Calculated results with some random noise added

{"formula": "low quartz (SiO2)", "case": "Hf atom occupying a Si lattice site complexed with a Zr atom occupying a Si lattice site", "xc": "approximate DFT-HSE06", "(+/0) charge transition level below the CBM [eV]": 7.24}
{"formula": "zinc blende GaAs", "case": "vacancy on the Ga sublattice complexed with Li in an interstitial position", "xc": "approximate DFT-HSE06", "remark": "the atom fills the vacancy; v_Ga can rearrange into a lower defect", "association energy (energy cost of separating the pair) for Fermi energy at the conduction band edge [eV]": 2.37}
{"formula": "alpha-Al2O3", "case": "C atom occupying an Al lattice site complexed with a Ca atom occupying an Al lattice site", "xc": "approximate DFT-HSE06", "remark": "C_Al–Ca_Al(-6) can rearrange into a lower defect; C_Al–Ca_Al(-6) has rearranged away from the named sites; the host may rearrange around C_Al–Ca_Al(-6); C_Al–Ca_Al(-6) may not be converged; the host may rearrange around C_Al(-3)", "association energy (energy cost of separating the pair) for (C_{Al}-Ca_{Al})⁶⁻ from C_{Al}³⁻ + Ca_{Al}⁻ + 2 e⁻ [eV]": 0.51}
{"formula": "HfO2", "sg": "Pca21", "case": "F on O's site next to Zr on Hf's site", "xc": "approximate DFT-HSE06", "remark": "some electrons of F_O–Zr_Hf(-3) may be the host's own", "association energy (energy cost of separating the pair) for (F_{O}-Zr_{Hf})³⁻ from F_{O}⁻ + Zr_{Hf}⁻ + e⁻ [eV]": 1.77}
{"formula": "Ga2O3", "sg": "C2/m", "case": "Cl migration by the vacancy mechanism, β-phase, on O's site, paired with a vacancy of O, charge +1", "xc": "approximate DFT-r2SCAN", "migration energy along [0 1 0] [eV]": 3.68}
{"formula": "GaN", "sg": "P63mc", "case": "Pd migration by the interstitial mechanism, wurtzite, charge 0", "xc": "approximate DFT-r2SCAN", "Em in the (0 0 1) plane [eV]": 0.32}
{"formula": "4H-SiC", "case": "Mg atom occupying a Si lattice site complexed with a vanadium atom occupying a Si lattice site", "xc": "approximate DFT-HSE06", "(0/−) charge transition level above the VBM [eV]": 0.67}
{"formula": "HfZrO4", "sg": "Pc", "case": "Y on Hf's site next to interstitial H, an ordered alloy", "xc": "approximate DFT-HSE06", "(0/2−) charge transition level above the VBM [eV]": 3.81}
{"formula": "beta-Si3N4", "sg": "P63/m", "case": "Hf atom occupying a Si lattice site complexed with a vacancy on the N sublattice", "xc": "approximate DFT-HSE06", "(2−/3−) charge transition level above the VBM [eV]": 5.23}
{"formula": "diamond cubic Si", "sg": "Fd-3m", "case": "S on Si's site next to interstitial F", "xc": "approximate DFT-HSE06", "association energy (energy cost of separating the pair) for (S_{Si}-F_{i})⁰ from S_{Si}⁺ + F_{i}⁻ [eV]": 1.75}
{"formula": "c-In2O3", "case": "Mg atom occupying an In lattice site complexed with a vacancy on the In sublattice", "xc": "approximate DFT-HSE06", "(−/3−) charge transition level above the VBM [eV]": 2.41}
{"formula": "monoclinic InGaZnO4", "sg": "P2/m", "case": "Sn atom occupying a Ga lattice site complexed with a vacancy on the In sublattice, chemically ordered alloy", "xc": "approximate DFT-HSE06", "remark": "Sn_Ga–v_In(+2) can rearrange into a lower defect; the host may rearrange around Sn_Ga–v_In(+2); a lower state of Sn_Ga–v_In(+2) may be missing; Sn_Ga–v_In can rearrange into a lower defect; the host may rearrange around v_In(0)", "association energy (energy cost of separating the pair) for (Sn_{Ga}-V_{In})²⁺ from Sn_{Ga}⁺ + V_{In}⁰ + h⁺ [eV]": 0.7}
{"formula": "YF3", "sg": "Pnma", "case": "C migration by the interstitial mechanism, orthorhombic, charge -2, unpaired electrons: 2", "xc": "approximate DFT-r2SCAN", "migration energy along [0 0 1] [eV]": 0.98}
{"formula": "monoclinic ZrO2", "case": "Ge atom occupying a Zr lattice site complexed with a vacancy on the Zr sublattice", "xc": "approximate DFT-HSE06", "remark": "Ge_Zr–v_Zr(-6) may not be converged; v_Zr can rearrange into a lower defect", "association energy (energy cost of separating the pair) for (Ge_{Zr}-V_{Zr})⁶⁻ from Ge_{Zr}²⁻ + V_{Zr}⁴⁻ [eV]": -0.51}
{"formula": "rutile GeO2", "sg": "P42/mnm", "case": "F atom occupying an O lattice site complexed with a N atom occupying an O lattice site", "xc": "approximate DFT-HSE06", "remark": "F_O–N_O(+4) may not be converged", "(4+/+) charge transition level above the VBM [eV]": 0.21}
{"formula": "zinc-blende InP", "sg": "F-43m", "case": "C on P's site next to S on P's site", "xc": "approximate DFT-HSE06", "association energy (energy cost of separating the pair) for neutral pair from neutral constituents [eV]": 1.39}